Cl on Se's site in HgBeSe2 (I-42d) was studied in ML-HSE06 (remark: further charges may be stable), where its (0/+) charge transition level above the VBM equals 1.86 eV.
Within ML-r2SCAN, the (001) surface of AgY(SeO3)Cl2 (P-1) (from the bulk band edges) is found to have an IP of 7.15 eV.
Within ML-r2SCAN, a Fe2CuIn(100) slab (Fm-3m, no. 225) is found to have a surface energy of 1.39 J/m^2.
Within an ML model of a learned potential, amorphous As42Sn16S42 is found to have a dens. of 3.98 g/cm³.